Estimates for ideal, clean interfaces

With estimated r2SCAN+rVV10, we obtain for a film of Pb(001) on ZrO2(001) (baddeleyite type) (remark: this method failed a lab check: a work of adhesion's change between two substrates) an ideal work of separation of 0.47 J/m2. Calculations on P63mc BeO(0001)A/Fm-3m K2S(111) with estimated r2SCAN+rVV10 yield an ideal work of separation of 0.91 J/m2. With estimated r2SCAN+rVV10, we obtain for Pm-3m BaMoO3(110)/Pbam Ca2SnO4(010) (remark: this method failed a lab check: work of separation) an ideal work of separation of 2.12 J/m2. Calculations on Pnma LaLuO3(100)/P-3m1 Ba3MgNb2O9(11-20) with estimated r2SCAN+rVV10 yield an ideal work of separation of 2.13 J/m2. Calculations on Ir(111) on VB(101) (CrB structure) with estimated r2SCAN+rVV10 (remark: this method has passed no lab check, and failed one on pairs that react) yield an ideal work of separation of 4.65 J/m2. Calculations on I4/mmm Hf3Te2(001) on P6/mmm ScB2(0001) with estimated r2SCAN+rVV10 yield an ideal work of separation of 1.76 J/m2. With estimated r2SCAN+rVV10, we obtain for P63/mmc AuSn(0001)/Pm-3m YAg(100) an ideal work of separation of 3.54 J/m2. Calculations on Cmcm Hf3AlN(010)/Im-3m Na(110) with estimated r2SCAN+rVV10 yield an ideal work of separation of 1.32 J/m2. Calculations on P4/nmm ZrS(001)/Immm Na2PtO2(001) with estimated r2SCAN+rVV10 (remark: this method failed a lab check: work of separation) yield an ideal work of separation of 0.55 J/m2. Calculations on P-6m2 NbN(10-10)/Cmcm CrB(111) with estimated r2SCAN+rVV10 yield an ideal work of separation of 2.55 J/m2. With estimated r2SCAN+rVV10, we obtain for Pa-3 PdAs2(110)/Pnma NiSi(001) an ideal work of separation of 2.21 J/m2. Calculations on C2/c LaNbO4(110)/Fm-3m CaF2(111) with estimated r2SCAN+rVV10 yield an ideal work of separation of 0.68 J/m2. With estimated r2SCAN+rVV10, we obtain for Fm-3m TaN(100) on P3121 IrGe4(10-10) an ideal work of separation of 1.92 J/m2. With estimated r2SCAN+rVV10, we obtain for Cmcm NbB(001)/Im-3m Li(111) an ideal work of separation of 2.32 J/m2. Calculations on I-42d CuGaS2(110)/Pnma YAlO3(001) with estimated r2SCAN+rVV10 yield an ideal work of separation of 1.52 J/m2. With estimated r2SCAN+rVV10, we obtain for Pm-3m TmMg(100)/P6/mmm LaGa2(0001) an ideal work of separation of 2.84 J/m2. With estimated r2SCAN+rVV10, we obtain for Pm-3m TmIn3(100)/Fm-3m HfO2(111) (remark: this method failed a lab check: work of separation) an ideal work of separation of 1.16 J/m2. Calculations on a film of Cu3Au(111) on MnP-type NiSi(011) with estimated r2SCAN+rVV10 (remark: this method has passed no lab check, and failed one on pairs that react) yield an ideal work of separation of 2.8 J/m2. Calculations on P4/mmm TaRu(111)/P4/mbm Nb3B2(111) with estimated r2SCAN+rVV10 yield an ideal work of separation of 4.76 J/m2. Calculations on I4/mmm MoSi2(101)/P42/mnm TiO2(110) with estimated r2SCAN+rVV10 (remark: this method failed a lab check: work of separation) yield an ideal work of separation of 1.39 J/m2. With estimated r2SCAN+rVV10, we obtain for P6/mmm YCu5(11-21)/R-3c RhF3(0001) (remark: this method failed a lab check: work of separation) an ideal work of separation of 4.11 J/m2. With estimated r2SCAN+rVV10, we obtain for F-43m GaP(100)/R-3m CaCN2(01-12) an ideal work of separation of 0.76 J/m2. With estimated r2SCAN+rVV10, we obtain for a film of V(110) on litharge-type SnO(001) (remark: this method failed a lab check: a work of adhesion's change between two substrates) an ideal work of separation of 1.56 J/m2. With estimated r2SCAN+rVV10, we obtain for Pm-3m CuAu3(110)/P42/mnm IrO2(100) an ideal work of separation of 1.94 J/m2.